Read every value below as a machine-learned estimate of what the stated method would give, not as a calculation or measurement. Some random noise has been added.

The ML-estimated r2SCAN data give the work of separation (relaxed, with the impurity staying on whichever surface gives the lower energy) for an overlayer of Ag(001) on B-type pentoxide-type Nb2O5(111) with 1/3 ML of Si at the buried interface (remark: not checked against measurements) as 0.7 J/m².
Estimated work of separation (relaxed separated slabs minus the joined interface, per unit area, with the impurity on its preferred side) for the NiAl(110)/Co2Si-type Ni2Si(210) interface after the addition of 6.4e14 F atoms per square centimetre (remark: not checked against measurements) (ML-estimated r2SCAN): 0.36 J/m².
The table lists the ML-estimated HSE06 complex binding energy (sum of the two neutral formation energies minus that of the neutral pair) for one Au atom in an interstitial position with substitutional Se on the Ge site as its nearest neighbour in SiGe, ordered as zinc blende (the real alloy is random) as 1.5 eV.
Result for RuAl(110) in contact with ζ-Fe2N-type Mo2C(111) across an interface containing an amount of Mg equivalent to 0.67 ML (remark: this method has passed no lab check, and failed one on pairs that react), ML-estimated r2SCAN+rVV10 level, relaxed separation work (lower of the values for leaving the impurity on the film or on the substrate): 2.84 J/m².
For a system consisting of Pd(111) on PtCoO2(01-12) (delafossite structure) with a sheet density of 8.7e14 O atoms per cm² where the two meet (remark: this method has passed no lab check, and failed one on pairs that react), the ML-estimated r2SCAN+rVV10 work of separation is 1.8 J/m².
Based on ML-estimated r2SCAN+rVV10, the separation energy per unit area (after relaxation, impurity kept on the side that minimizes the energy) for the Au(001)/rock salt-type TaC(001) interface with 1.3e15 O atoms per square centimetre (remark: this method has passed no lab check, and failed one on pairs that react) is estimated at about 0.8 J/m2.
Entry for Pt on the Si sublattice in the first coordination shell of the Cd_Si substitutional defect in SiO2: ML-estimated HSE06 pair dissociation energy (energy needed to split the neutral pair into isolated neutral defects) = about 2.4 eV.
The table lists the ML-estimated HSE06 complex binding energy (sum of the two neutral formation energies minus that of the neutral pair) for a complex of P at a site normally held by O and one Ti atom in an interstitial position at nearest-neighbour separation in monoclinic HfO2 as about 3.79 eV.
In the ML-estimated HSE06 description of Sb on the In sublattice paired with substitutional La on the In site at nearest-neighbour distance in InGaZnO4 (P2/m), the pair binding strength (energy by which the neutral pair lies below its separate neutral constituents) is about 0.88 eV.
For a system consisting of a defect pair in polar orthorhombic HfO2 with B on the Hf sublattice next to In substituting for Hf, the ML-estimated HSE06 pair binding energy (energy of the isolated neutral defects minus that of the neutral pair) is 0.47 eV.
For the first-neighbour pair formed by a single As atom replacing Si and the C_Ge substitutional defect in SiGe, ordered as zinc blende (the real alloy is random), the defect binding energy (pair and separate parts all uncharged, positive means bound) at the ML-estimated HSE06 level of theory is 0.0 eV.
